# Neural-network predictions for real and hypothetical materials (not first-principles results)

Crystal, Symmetry, System, Method, Remark, Result
Ag2 Be1 S4 Si1, "I-4, tetragonal", "point defect Si_Ag, under the most favorable growth conditions for the defect", ML-r2SCAN with HSE06 band edges, further charges may be stable, "formation energy (charge -1, Fermi level at VBM) 5.9 eV"
F4 Tl3, "C2/m, monoclinic", -, ML-r2SCAN meta-GGA, -, E_coh 3.3 eV/atom
Fe6 Nb5 Pt5 Ta9, "P2_1/m, monoclinic", -, ML-r2SCAN meta-GGA, -, "abs. cross section per particle volume (small sphere in water, 400–700 nm) 11 μm²/μm³"
Al1 B1 Fe1 Lu1, "Pmc2_1, orthorhombic", -, ML-r2SCAN meta-GGA, -, magnetic polarization J 0.01 T
Mg3 O12 Si4, "P-1, triclinic", -, ML-r2SCAN+rVV10, -, magnetic moment 0.00 μB/atom
Al2 Ba4 Mg5, "P2/m, monoclinic", -, ML-r2SCAN+rVV10, -, imaginary part of the interband dielectric function at 1.5 eV 16
MnNiSn, Cmcm, -, ML-r2SCAN meta-GGA, -, magnetic moment 0.00 μB/atom
Al12 Co4 Sc1 Y3, "Cmcm, orthorhombic", -, ML-r2SCAN meta-GGA, -, DOS spin polarization at E_F 0 %